| formula | functional | remark | electron barrier [eV] |
|---|---|---|---|
| TiS2/ML BiOCl | ML-r2SCAN+rVV10 with HSE06 band edges | this method failed a lab check | 1.27 |